compound  symmetry  system  functional  ionisation energy [eV]
monoclinic AlCrO4H2  Pm, #6  (100) face  ML-DFT-r2SCAN  4.49
monoclinic WSnNaCs4O3F9  Pm, #6  (001) face  ML-DFT-r2SCAN  5.80
tetragonal ReCsO4  I41/a, #88  (001) face  ML-r²SCAN+rVV10  7.68
trigonal Sc2LiNaS4  P-3m1, #164  (10-10) face  ML-r²SCAN+rVV10  5.74